compound, theory, interfacial energy [J m⁻²]
VPt2/c-BN(001) interface, ML-r²SCAN, 3.81